rhombohedral ScFeCo$_2$ intermetallic (R$\bar{3}$m), (01$\bar{1}$2) facet by ML-r²SCAN -> surface formation energy 2.2 J/m^2
cubic copper tin telluride (Cu$_2$SnTe$_3$) (I$\bar{4}$3d) by ML-r²SCAN+rVV10 -> average lattice thermal conductivity κ$_L$ at room temperature without isotope scattering (Boltzmann transport equation, r2SCAN) 6 W m-1 K-1
AlTaO4 (C2/m), O vacancy by ML-HSE (remark: further charges may be stable) -> (0/-1) level relative to the valence band maximum 5.2 eV
CdGa2O4 (P1), interstitial Cd by ML-r²SCAN with HSE06 band edges (remark: further charges may be stable) -> (+1/0) level relative to the valence band maximum 3.2 eV
interface of InGaP (50% In) with AlAsP (75% P), coherently strained to (001)-oriented AlAs by ML-HSE06+SOC (remark: this method failed a lab check) -> conduction band offset (AlAs$_{0.25}$P$_{0.75}$ relative to In$_{0.5}$Ga$_{0.5}$P) -0.4 eV
La2InFe15Si12Ge4 (R32) by ML-r²SCAN -> Drude plasma frequency 1.4 eV
cubic TaAlAgLaO$_6$ (F$\bar{4}$3m) by ML-HSE -> E$_{form}$ -2.8 eV/atom
melt-quenched amorphous Ge-Ta-Al-O (cation ratio Ge:Ta:Al = 59:27:14) by an ML model of a learned potential -> mass per unit volume 4.3 g/cm^3
VSb$_2$ on a Ge(001) substrate by ML-r²SCAN -> areal energy density of the interface 0.8 J/m^2
CuInS2 (I-42d), (110) surface, from the bulk band edges by ML-r²SCAN+rVV10 -> ionization potential 5.2 eV
monoclinic HfNaSbO$_5$ (C2/c) by ML-r²SCAN -> CBM effective mass 0.5 m0
melt-quenched amorphous Sr-Y-Al-O (cation ratio Sr:Y:Al = 52:26:22) by ML-r²SCAN (remark: a learned potential made the glass) -> zero-frequency dielectric constant 14
GaS(0001) (P6$_3$/mmc)/Ba$_4$As$_2$O(001) (I4/mmm) interface by ML-r²SCAN+rVV10 with HSE06 band edges -> valence band offset (GaS relative to Ba$_4$As$_2$O) -1.8 eV
monoclinic Ag$_3$SbO$_4$ (P2/c), (100) facet by ML-r²SCAN -> surface formation energy 0.6 J/m^2
a-Hf-Ge-O (cation ratio Hf:Ge = 96:4) by ML-r²SCAN+rVV10 (remark: a learned potential made the glass) -> density (d) 9.3 g/cm^3
ScN(100) (Fm$\bar{3}$m)/Ga$_2$O$_3$(01$\bar{1}$2) (R$\bar{3}$c) stack, fit 2 by ML-r²SCAN+rVV10 (remark: this method failed a lab check) -> ideal work of separation 1.5 J/m^2